A fitted model's guesses for possibly hypothetical materials (not simulated directly).

ML-DFT-r2SCAN gives Cr2RhSr (#14) a small-sphere absorption in water over the 700–1350 nm range of 5.4 μm²/μm³.